ML-r2SCAN with hybrid band edges gives amorphous Zn0.5Y0.5O1.07N0.12 on Ge7Sn (remark: a learned potential made the glass; this method failed a lab check) an electron barrier of 1.85 eV.
ML-r2SCAN with HSE06 band edges gives oxygen on the nitrogen site (ON) in Mn3O3N2 (Cm, monoclinic) (in the growth that favours it most) (remark: further charges may be stable) a formation energy with Fermi level in mid gap of 0.03 eV.
ML-r²SCAN gives a neutral ruthenium vacancy (VRu) in Co5Ru3 (Cmmm, orthorhombic) (Ru-rich) a formation energy of 1.41 eV.
ML-r2SCAN with HSE06 band edges predicts that the FeB4/c-BN(110) contact (remark: this method failed a lab check) has an electron barrier of 2.84 eV.
ML-r2SCAN+rVV10 gives a Fd-3m LiZn(110)/C2/m AlWO4(20-1) junction (remark: this method failed a lab check) a work of separation of 1.52 J/m².
ML-r2SCAN with HSE06 band edges predicts that the Ti5Sn3/AlGaAs2(001) contact (remark: this method failed a lab check) has an electron barrier of 0.86 eV.
ML-r²SCAN predicts that LaTi on an amorphous SiO2 substrate (remark: a learned potential made the glass; this method failed a lab check) has an effective work function of 3.08 eV.
ML-r²SCAN predicts that Mg3WN4 (Pmn21, orthorhombic) has a mean linear thermal expansion at 300 K of 5.5 ppm/K.